Approximate values: calculated results with some random noise added.

At the approximate r²SCAN level, the lowest energy found relative to the nearest pair (charge +1, 4.52 Å apart) for an Al_Si-Se_Si pair in diamond cubic Si is 0.72 eV.
Based on approximate r²SCAN+rVV10 with HSE06 band edges, the conduction offset (film less substrate) for the Sb₂Te₃ (0001) [R3̄m]/AlP (110) [F4̄3m] heterointerface is estimated at -1.32 eV.
As for substitutional B on Ge or Si sites at the Ge/Si(110) interface (0.8×10¹⁴ atoms/cm²), the segregation energy (from the interior of Si) with approximate r²SCAN comes out at -0.38 eV.
Going by approximate r²SCAN+rVV10 with HSE06 band edges, the hole barrier from the lower sheet into the upper for monolayer Mo₀.₇₅W₀.₂₅Se₂ stacked on monolayer SnS (remark: this method failed a lab check: barrier for holes) should be about 0.42 eV.
The table lists the approximate HSE06 binding energy (positive if they attract) (between neutral defects) for an In_Hf-Nb_Hf pair in monoclinic HfO₂ as about 3.31 eV.
Method: approximate r²SCAN; property: lowest energy found relative to the nearest pair (charge 0, 3.57 Å apart); structure: a Sr_Hf-V_O pair in monoclinic HfO₂; value: 1.0 eV.
Turning to Nb₂GaC (101̄0) [P6₃/mmc] on top of InGaSb₂ (100) [P4̄m2] [zincblende (110)] (remark: this method failed a lab check: work of separation), the approximate r²SCAN+rVV10 work of separation amounts to 1.16 J/m².
With the approximate r²SCAN functional, the segregation energy at the deepest site for platinum in cobalt at 900 K works out to about -0.86 eV.
Result for monolayer ZrSe2 on NiSi2(111) (remark: this method failed a lab check: a barrier's change between two contacts, against spectra), approximate r²SCAN+rVV10 with HSE06 band edges level, electron barrier: 0.50 eV.
The short answer is that the approximate r²SCAN+rVV10 with HSE06 band edges valence offset (film less substrate) for the InGaAs₂ (001) [P4̄m2] [zincblende (100)]/PbZrO₃ (001) [Pbam] heterointerface is about 1.9 eV.
In this work, the electron barrier from the first layer into the second for Al₀.₃₁₂₅Ga₀.₆₈₇₅As/In₀.₃₇₅Ga₀.₆₂₅P on a (001) Al₀.₃₁₂₅Ga₀.₆₈₇₅As substrate at the approximate HSE06 with spin–orbit coupling level is -0.20 eV.
Note on MgO (100) [Fm3̄m] on top of AlSb (110) [F4̄3m]: work of separation with approximate r²SCAN+rVV10 is about 0.3 J/m².
The approximate r²SCAN value of the binding energy (positive if they attract) (Hf_Ge(0) + Y_Ge(-1) → Hf_Ge–Y_Ge(-1)) for a Hf_Ge-Y_Ge pair in alpha-quartz GeO₂ (P3₁21, No. 152) (remark: Hf_Ge–Y_Ge(-1) is lower with its parts further apart; Y_Ge can rearrange into a lower defect) is about -0.21 eV.
For an O_As-Sn_Ga pair in cubic GaAs, approximate r²SCAN gives the transition level above valence band (+2/0) as about 0.3 eV.
[approximate HSE06] The migration barrier (along [0 0 1]) for Sbᵢ diffusion in ZrSiO₄ (I4₁/amd, No. 141, zircon-type, q = +3) is 2.1 eV.
We report the approximate HSE06 segregation energy (from the interior of GaAs) for the Al₀.₅Ga₀.₅As/GaAs(001) heterostructure with an interfacial As atom replaced by Se (1.56×10¹⁴ atoms/cm²) as -0.13 eV.
